Formula  Symmetry  Case  Theory  Remark  Result
ZnGa4As4S  No. 160  V_{Zn}, in the growth that favours it most  ML-r2SCAN with HSE06 band edges  further charges may be stable  formation energy ΔEf with the Fermi level at the center of the bandgap 0.41 eV
Nd2O2Te  No. 139  S_{Nd}  an ML model of the study of a defect (r2SCAN, against HSE06's band edges)  further charges may be stable  E_f(defect) at EF = (EV + EC)/2 for the most favorable chemical potentials 3.18 eV
BaSe2  No. 15  F_{Se}, in the growth that favours it most  ML-r2SCAN+rVV10 with HSE06 band edges  further charges may be stable  formation energy ΔEf with the Fermi level at the center of the bandgap 1.13 eV
MgTi2O5  No. 63  vanadium-for-Ti substitution, in the growth that favours it most  ML-r2SCAN with HSE06 band edges  further charges may be stable  formation energy ΔEf with the Fermi level at the center of the bandgap -0.12 eV
Tb2O3  C2/m  Zr on Tb's site, in the growth that favours it most  ML-r2SCAN with HSE06 band edges  further charges may be stable  formation energy ΔEf with the Fermi level at the center of the bandgap -1.18 eV
RbCaCd3Fe2S7  No. 14  V_{Ca}, in the growth that favours it most  ML-r2SCAN+rVV10 with HSE06 band edges  further charges may be stable  formation energy ΔEf with the Fermi level at the center of the bandgap 0.91 eV
Ca2Bi2Se5  P-3m1  Pm on Ca's site, in the growth that favours it most  ML-r2SCAN+rVV10 with HSE06 band edges  further charges may be stable  formation energy ΔEf with the Fermi level at the center of the bandgap 0.06 eV
CaZn2Te2  No. 164  H_{i}, in the growth that favours it most  ML-r2SCAN+rVV10 with HSE06 band edges  further charges may be stable  formation energy ΔEf with the Fermi level at the center of the bandgap 1.18 eV
Ba2SeS  No. 166  As_{Se}, in the growth that favours it most  ML-r2SCAN+rVV10 with HSE06 band edges  further charges may be stable  formation energy ΔEf with the Fermi level at the center of the bandgap 0.87 eV
MgHgSi2P4  No. 57  F_{i}  an ML model of the study of a defect (r2SCAN, against HSE06's band edges)  further charges may be stable  E_f(defect) at EF = (EV + EC)/2 for the most favorable chemical potentials 1.90 eV
RbNa3Ga4S8  No. 166  Ga_{Rb}, in the growth that favours it most  ML-r2SCAN+rVV10 with HSE06 band edges  further charges may be stable  formation energy ΔEf with the Fermi level at the center of the bandgap 1.14 eV
Ga4Sb3P  No. 121  Ga_{Sb}, in the growth that favours it most  ML-r2SCAN+rVV10 with HSE06 band edges  further charges may be stable  formation energy ΔEf with the Fermi level at the center of the bandgap 0.66 eV